ML estimates (not calculations).

crystal, space group, functional, electronic dipole polarizability [Å³ per formula unit]
Ta₃AsP₆O₂₄, R3, ML-r²SCAN, 46.7
HgY2Se4, Pnma, ML-r2SCAN and r2SCAN+rVV10, 32.1
Pb2Bi2Se5, P-3m1, ML-r2SCAN and r2SCAN+rVV10, 52.1
TiSrGe₃O₉, P6̄c2, ML-HSE, 19.9
YCeLi₂Te₄, Cmm2, ML-r2SCAN and r2SCAN+rVV10, 38.8
BeSiN₂, I4̄2d, ML-HSE, 3.91
Ni₂TaSc₃Sr₄O₁₃, P3, ML-HSE, 35.6
Tm₂PrO₄Br, P4/mmm, ML-HSE, 15.7